Estimated by a model fitted to DFT

Ag(001)/RhSi(110) (FeSi structure) by ML-predicted r2SCAN+rVV10 (remark: this method has passed no lab check, and failed one on pairs that react) -> ideal work of separation 2.1 J m-2
ZrIr$_{3}$(100) grown on ZnAl$_{2}$O$_{4}$(100) by ML-predicted r2SCAN+rVV10 (remark: this method failed a lab check: work of separation) -> ideal work of separation 3.1 J m-2
R-3m PtCoO2(0001) on P21/c Pd7Se2(100) by ML-predicted r2SCAN+rVV10 -> ideal work of separation 4 J m-2
MgRh$_{2}$O$_{4}$(100) grown on InGaAs$_{2}$(001) [zincblende (100)] by ML-predicted r2SCAN+rVV10 -> ideal work of separation 3.1 J m-2
Ni$_{2}$Ge(001) grown on CaNb$_{2}$O$_{4}$(010) by ML-predicted r2SCAN+rVV10 (remark: this method failed a lab check: work of separation) -> ideal work of separation 1.5 J m-2
ZrSiSe(001) grown on rhombohedral Al$_{2}$O$_{3}$(11$\bar{2}$3) by ML-predicted r2SCAN+rVV10 (remark: this method failed a lab check: work of separation) -> ideal work of separation 0.6 J m-2
Er(0001) grown on MnTe(10$\bar{1}$2) by ML-predicted r2SCAN+rVV10 (remark: this method failed a lab check: work of separation) -> ideal work of separation 1.9 J m-2
P63/mmc MoS2(0001) on Fd-3m Si(110) by ML-predicted r2SCAN+rVV10 -> ideal work of separation 0.4 J m-2
Cu$_{2}$ZnSiS$_{4}$(110) grown on CoF$_{2}$(100) by ML-predicted r2SCAN+rVV10 -> ideal work of separation 0.4 J m-2
Hf$_{2}$S(10$\bar{1}$2) grown on Ba$_{3}$P$_{14}$(010) by ML-predicted r2SCAN+rVV10 (remark: this method failed a lab check: work of separation) -> ideal work of separation 2.1 J m-2
RbLuSe$_{2}$(0001) grown on SrMg$_{2}$N$_{2}$(0001) by ML-predicted r2SCAN+rVV10 -> ideal work of separation 0.2 J m-2
SrAg$_{5}$(0001) grown on As(0001) by ML-predicted r2SCAN+rVV10 -> ideal work of separation 1 J m-2
Fd-3m Ag2MoO4(111) on R3m MoS2(0001) by ML-predicted r2SCAN+rVV10 -> ideal work of separation 0.5 J m-2
La$_{2}$BiO$_{2}$(101) grown on Re(10$\bar{1}$1) by ML-predicted r2SCAN+rVV10 -> ideal work of separation 2.2 J m-2
t-ZrO$_{2}$(101) grown on ZnGeN$_{2}$(100) by ML-predicted r2SCAN+rVV10 -> ideal work of separation 1.9 J m-2
hexagonal YSi$_{2}$(10$\bar{1}$1) grown on NiGe(101) by ML-predicted r2SCAN+rVV10 -> ideal work of separation 2.3 J m-2
CuAu$_{3}$(100) grown on As$_{2}$Te$_{3}$(100) by ML-predicted r2SCAN+rVV10 (remark: this method failed a lab check: work of separation) -> ideal work of separation 1.1 J m-2
P4/mbm V3B2(201) on P-6m2 WC(11-20) by ML-predicted r2SCAN+rVV10 -> ideal work of separation 5 J m-2
FeNi(101) grown on NbO(100) by ML-predicted r2SCAN+rVV10 -> ideal work of separation 3.9 J m-2
BaSnO$_{3}$(110) grown on RuSi(110) by ML-predicted r2SCAN+rVV10 -> ideal work of separation 2 J m-2
Cu$_{3}$Al(100) grown on LaZn$_{5}$(10$\bar{1}$0) by ML-predicted r2SCAN+rVV10 -> ideal work of separation 2.4 J m-2
SrSn(001) grown on MoP(10$\bar{1}$1) by ML-predicted r2SCAN+rVV10 -> ideal work of separation 1.8 J m-2
CoAl(111) grown on Th$_{2}$N$_{2}$Te(101) by ML-predicted r2SCAN+rVV10 (remark: this method failed a lab check: work of separation) -> ideal work of separation 2.1 J m-2
Ti$_{2}$N(110) grown on ThO$_{2}$(111) by ML-predicted r2SCAN+rVV10 (remark: this method failed a lab check: work of separation) -> ideal work of separation 2 J m-2